Estimated by a model fitted to DFT

compound, functional, remark, work of separation [J/m²]
hexagonal Ru(0001) deposited on cubic CoSi(111), ML-r²SCAN+rVV10, -, 4.4
cubic ZrW2(111) deposited on hexagonal Os(0001), ML-r²SCAN+rVV10, -, 6.4
hexagonal Ti2AlC(0001) deposited on hexagonal BaAl2O4(0001), ML-r²SCAN+rVV10, this method failed a lab check: work of separation, 2.6
hexagonal Ti3AlC2(0001) deposited on cubic K(100), ML-r²SCAN+rVV10, -, 0.9
hexagonal Tc(10-10) deposited on rhombohedral Ba2NF(01-12), ML-r²SCAN+rVV10, this method failed a lab check: work of separation, 0.8
cubic SrMg(100) deposited on hexagonal Tc(0001), ML-r²SCAN+rVV10, -, 2.4
orthorhombic ZrGe(001) deposited on hexagonal Ta2AlC(0001), ML-r²SCAN+rVV10, -, 4
hexagonal Ti(10-10) deposited on cubic RuAl(110), ML-r²SCAN+rVV10, -, 4.6
Pm-3m ZrRh3(111) on Pnma Ca2Sn(001), ML-r²SCAN+rVV10, this method failed a lab check: work of separation, 2.4
Al(001) on ZrO2(110) (polar orthorhombic hafnia structure), ML-r²SCAN+rVV10, this method failed a lab check: a work of adhesion's change between two substrates, 1.5
rhombohedral Bi2Se3(0001) deposited on tetragonal K2HgO2(110), ML-r²SCAN+rVV10, -, 0.3
cubic TaC(100) deposited on rhombohedral ScCl3(0001), ML-r²SCAN+rVV10, this method failed a lab check: work of separation, 0.4
Y(0001) deposited on FeSi-type CoSi(110), ML-r²SCAN+rVV10, "this method has passed no lab check, and failed one on pairs that react", 3.5
monoclinic NbAs2(20-1) deposited on cubic OsSi(110), ML-r²SCAN+rVV10, this method failed a lab check: work of separation, 2.5
Mo(110) deposited on FeB-type TiSi(001), ML-r²SCAN+rVV10, "this method has passed no lab check, and failed one on pairs that react", 3.9
cubic Fe3Si(110) deposited on orthorhombic FeB(210), ML-r²SCAN+rVV10, -, 4.2
cubic LiI(110) deposited on orthorhombic ScAlO3(001), ML-r²SCAN+rVV10, -, 0.7
Pd(111) deposited on B-ended aluminium diboride-type MgB2(10−14), ML-r²SCAN+rVV10, "this method has passed no lab check, and failed one on pairs that react", 3.7
I4/mmm TiAl3(101) on I4/mmm Sr2TiO4(001), ML-r²SCAN+rVV10, this method failed a lab check: work of separation, 1.1
hexagonal Zr(0001) deposited on tetragonal ZnGeAs2(101), ML-r²SCAN+rVV10, this method failed a lab check: work of separation, 2.5
R-3m TlErS2(0001) on Ibam Ba2ZnAs2(010), ML-r²SCAN+rVV10, -, 0.4
orthorhombic InOF(100) deposited on monoclinic LuTaO4(010), ML-r²SCAN+rVV10, -, 1.1
C2/m Ta2Te3(20-1) on Pm-3m HoRh(100), ML-r²SCAN+rVV10, -, 1.7
orthorhombic FeSe2(010) deposited on rhombohedral Ba3P2O8(0001), ML-r²SCAN+rVV10, -, 0.3